Rb$_{3}$SrB$_{5}$O$_{10}$? ML-estimated band gap E_g is 5.42 electron volts.